Estimated by a model fitted to DFT

Im-3m Mo(110) on I-42d CaGeN2(110) by ML-predicted r²SCAN+rVV10 (remark: this method failed a lab check: work of separation) → work of interfacial separation 2.66 J/m^2